Machine-learning estimates for possibly hypothetical materials (not simulated directly).

## Pt(110)/fcc Ga(100)
ML-r2SCAN+rVV10 results
remark: this method failed a lab check
work of interfacial separation: 4.42 J/m2

## hexagonal MoTe2(0001)/Tm2O2S(0001)
ML-r2SCAN+rVV10 results
remark: this method failed a lab check
work of interfacial separation: 0.39 J/m2

## Rh(110)/Te2O5(001), fit 3
ML-r2SCAN+rVV10 results
remark: this method failed a lab check
work of interfacial separation: 1.63 J/m2

## CaBr2(100)/MoSe2(0001), fit 2
ML-r2SCAN+rVV10 results
remark: this method failed a lab check
work of interfacial separation: 0.12 J/m2

## YGa2(10-11)/PaN(100)
ML-r2SCAN+rVV10 results
remark: this method failed a lab check
work of interfacial separation: 1.92 J/m2

## MgCl2(0001)/SnSe(100) (Pnma), fit 2
ML-r2SCAN+rVV10 results
remark: this method failed a lab check
work of interfacial separation: 0.20 J/m2

## TiC(100)/GaSb(110)
ML-r2SCAN+rVV10 results
remark: this method failed a lab check
work of interfacial separation: 0.85 J/m2

## InTe(100)/La2SiO5(10-1)
ML-r2SCAN+rVV10 results
remark: this method failed a lab check
work of interfacial separation: 0.54 J/m2